Output of a DFT surrogate.

compound  space group  functional  hole density-of-states effective mass [m_0]
H30O10Si14Y4  #2  ML-r2SCAN+rVV10  3.72